Machine-learning estimates, not calculations

Formula	Space group	Case	Theory	Remark	Result
polar orthorhombic HfO2	-	nearest-neighbor pair of a Be interstitial and a B atom occupying a Hf site	surrogate HSE06	shallow levels aren't counted	transition level above valence band (-2/-3) 5.45 eV
argutite (GeO2)	-	tantalum replacing a germanium atom paired with the germanium vacancy	ML-estimated HSE06	shallow levels aren't counted	transition level below conduction band (-2/-3) 1.96 eV
4H-SiC	-	Sc at a site normally held by C as a nearest neighbour of one O atom in place of a host Si atom	ML-HSE06	shallow levels aren't counted	thermodynamic +1/0 level above the valence band 1.29 eV
diamond	-	single F interstitial and the N_C substitutional defect on neighbouring sites	surrogate HSE06	shallow levels aren't counted	-1/-2 level, VBM-referenced 5.21 eV
α-Al2O3	-	Mn_Al with a neighbouring V_Al in charge state -4	ML-estimated HSE06	-	migration energy 2.43 eV
2H-WS2	-	Cl on S's site next to Si on W's site	ML-predicted HSE06	-	binding energy when E_F lies at mid-gap 1.58 eV
InGaZnO4	P2/m	nearest-neighbour pair of a single Sc atom replacing Zn and the Sn_In substitutional defect, an ordered alloy	ML-HSE06	-	binding energy for E_F pinned at mid-gap -0.27 eV
LaAlO3	-	interstitial S atoms, q = 0, rhombohedral	ML-r2SCAN	-	migration barrier 1.21 eV
Ge-I	-	N_i-O_i pair	surrogate HSE06	-	binding energy associated with N_i(-1) + O_i(0) → N_i–O_i(-1) 0.93 eV
monoclinic ZrO2	-	single W atom replacing Zr in the first coordination shell of the Ta_Zr substitutional defect	ML-predicted HSE06	shallow levels aren't counted	0/-1 level below the conduction band minimum 0.44 eV
zinc-blende GaAs	-	substitutional lithium on the gallium sublattice next to strontium replacing a gallium atom	ML-estimated HSE06	-	charge-conserving binding energy for Li_Ga(-1) + Sr_Ga(-1) → Li_Ga–Sr_Ga(-2) 0.2 eV
wurtzite ZnO	-	C on O's site next to Si on Zn's site	estimated HSE06	-	association energy for C_O(-1) + Si_Zn(+2) + e⁻ → C_O–Si_Zn(0) 1.73 eV